Values estimated by a neural network for known or invented materials (not calculations):

At the ML-r2SCAN+rVV10 level, Ca4In3Sn5O16 (P42) shows a mean atomic volume of 14.0 Å³ per atom.